Note: every value here is a machine-learned estimate of the named method's result; none was calculated or measured. Some random noise has been added.

Turning to CoAl(110) on Ta-ended tungsten carbide-type TaN(10-11) with B impurities at 1.2e15 cm⁻² between them (remark: not checked against measurements), the ML-estimated r2SCAN interfacial work of separation amounts to about 4.0 J/m2.
The ML-estimated HSE06 value of the pair binding energy for one F atom in an interstitial position and Co at an interstitial site on neighbouring sites in zinc-blende GaSb (remark: all defects neutral) is 0.63 eV.
As for rock salt-type ZrC(001) coated with Cu(111), with 1.4e15 N atoms per square centimetre at the boundary (remark: not checked against measurements), the relaxed work of separation with ML-estimated r2SCAN comes out at 0.8 J/m2.
The short answer is that the ML-estimated r2SCAN segregation energy (best interface site versus semiconductor bulk, negative values favour pile-up) for Na at an interstitial site at the buried interface of IrSi-covered SiGe(110) (remark: an idealized interface) is -2.1 eV.
